Estimates, from a fitted model

# ML-estimated elastic stiffness constant C12 [GPa]; ML-estimated Debye temperature [K]; ML-estimated thermal conductivity [W/mK]; ML-estimated highest phonon frequency [cm⁻¹]
R-3m CoZnSe2: 46.0, 228, 3.42, 266
PdBr: 34.0, 158, 8.1, 239
Zn0.74Fe0.108Co0.072Mg0.08Al1.99O4: 170, 751, 7.8, 810
Pb0.6Sr0.4S: 28.7, 221, 1.11, 232
Ag0.9H0.1: 83, 219, 176, 336
Al0.8Ir0.1264Rh6.1936Nb0.88: 181, 437, 40.4, 277
LaMg2V2GaO10: 77, 477, 2.44, 912
LaS3: 32.2, 282, 2.18, 461
Se0.95Te0.05: 7.4, 154, 1.01, 249
Ti(TeO4)2: 40.9, 493, 5.8, 902
Ia-3d Ga2.925Ca0.081Mg0.0276Zn0.0414Bi1.9Si3O12: 67, 413, 2.16, 1054
Br23TaTe3Tl6: 10.8, 108, 0.316, 221
Cu0.96Au0.04: 123, 331, 287, 258
CuRh: 179, 359, 59, 231
Rb2AgLaBr6: 13.7, 133, 0.351, 184
V4N: 159, 507, 24.9, 663
Dy2Pt2O7: 151, 403, 5.9, 683
HoAl12: 44.3, 433, 44.2, 343
Fd-3m CoIn2O4: 139, 422, 8.0, 637
PrCo2CGe: 86, 388, 15.3, 594
Be2V3Ag3GeO13: 72, 372, 1.35, 1029
YVMo: 75, 253, 11.6, 267
CrCo: 124, 526, 43.5, 249
Re3Sb7: 76, 288, 5.6, 229